# Approximate values from a learned model for real and hypothetical materials

When Al$_{\mathrm{Ti}}$ in Ba$_3$TiSe$_5$ (space group #140) (in the growth limit that most favours this defect) is calculated with ML-r2SCAN+rVV10 with HSE06 band edges (remark: further charges may be stable), the formation energy with Fermi level in mid gap is -0.39 eV.

When amorphous As22Sb13Ga6S59 is calculated with ML-r2SCAN+D3 (remark: a learned potential made the glass), the estimated gap without tail states is 1.88 eV.

We ran ML-HSE06 + SOC on the Ge–AlP heterointerface (substrate: Si(110)) (remark: this method failed a lab check) and found that its hole barrier from the first layer into the second is 1.94 eV.

We ran ML-r2SCAN+rVV10 with HSE06 band edges on Ir on Cd's site in CaCd2SeS2 (space group Cmc21) (remark: further charges may be stable) and found that its transition level above valence band (+1/0) is 1.06 eV.

We ran ML-DFT (r2SCAN) on Ca$_2$Zr$_7$C$_3$N$_6$ (space group #162) and found that its plasma frequency is 3.74 eV.

When neutral V$_{\mathrm{Zn}}$ in Sr$_3$Ti$_2$Zn$_9$ (space group #71) (Zn-rich conditions) is calculated with ML-DFT (r2SCAN), the defect formation energy is 1.09 eV.

We ran ML-r2SCAN+rVV10 on the Ta$_2$GaC (0001)/Cu$_2$HgSiTe$_4$ (001) interface (remark: this method failed a lab check) and found that its work of separation is 2.68 J/m².

We ran ML-DFT (r2SCAN) on Ba$_2$Sr$_3$Sc$_{10}$O$_{20}$ (space group #12) and found that its shear modulus is 71 GPa.

When the (10-10) surface plane of GaCo$_2$ (space group #194) is calculated with ML-RPBE, the adsorption energy of H by RPBE is -0.30 eV.

We ran ML-r2SCAN on a learned potential's paths on V$_{\mathrm{Co}}$ migration in Mn$_3$Co$_{20}$B$_6$ (space group #225) (path: the easiest) and found that its migration barrier is 1.72 eV.

When FeCu4Al (space group Cmmm) is calculated with ML-DFT (r2SCAN), the energy of formation is -0.06 eV/atom.

We ran ML-DFT (r2SCAN) on the (100) surface of TaCrCo (space group Amm2) and found that its surface energy is 2.91 J/m2.

We ran ML-DFT (r2SCAN) on a neutral O vacancy in CaNdFeTiO6 (space group P21) (O-rich) and found that its defect formation energy is 4.67 eV.

We ran ML-DFT (r2SCAN) on the (10-10) surface plane of Na$_3$TcO$_5$ (space group #152) (from the bulk band edges) and found that its ionization energy is 5.57 eV.

We ran ML-DFT (r2SCAN) on the (100) surface of Sr4RhGa (space group C2/c) and found that its work function is 2.53 eV.

We ran ML-hybrid DFT (HSE06) on Pt$_{\mathrm{Be}}$ in Mg$_2$HgBeS$_4$ (space group #121) (remark: further charges may be stable) and found that its transition level above valence band (+1/0) is 1.03 eV.